Properties predicted by machine learning for possibly hypothetical materials:

[ML-DFT-r2SCAN] MgSO3 (space group Pnma), at 300 K: median vg of heat-carrying phonons = 3.8 km s⁻¹
[ML-DFT-r2SCAN] SrLiScSe3 (space group P-1), at 300 K: median vg of heat-carrying phonons = 2.2 km s⁻¹
[ML-DFT-r2SCAN] monoclinic tetraphosphorus hexaoxide (space group P2_1/m, monoclinic), 300 K: median vg of heat-carrying phonons = 2.6 km s⁻¹
[ML-DFT-r2SCAN] tetragonal cesium indium fluoride CsInF4 (space group I4_1/a, tetragonal), 300 K: median vg of heat-carrying phonons = 1.6 km s⁻¹
[ML-r²SCAN+rVV10] trigonal hafnium zirconium sulfide HfZr2S6 (space group P-3m1, trigonal), 300 K: median vg of heat-carrying phonons = 3.1 km s⁻¹
[ML-DFT-r2SCAN] tetragonal BaAg2P4O12 (space group P4_2/mmc, tetragonal), 300 K: median vg of heat-carrying phonons = 1.8 km s⁻¹
[ML-DFT-r2SCAN] triclinic Ba2Cu(FSeO3)2(SeO3)2 (space group P-1, triclinic), 300 K: median vg of heat-carrying phonons = 1.9 km s⁻¹
[ML-DFT-r2SCAN] monoclinic sodium trititanate (space group P2_1/m, monoclinic), 300 K: median vg of heat-carrying phonons = 2.8 km s⁻¹